Neural-network predictions for real and hypothetical materials (not calculations)

Q: What does ML-r2SCAN+rVV10 give for amorphous 75TiO2·18.1Ta2O5·6.9Al2O3 (remark: a learned potential made the glass)?
A: The Young modulus is 111 GPa.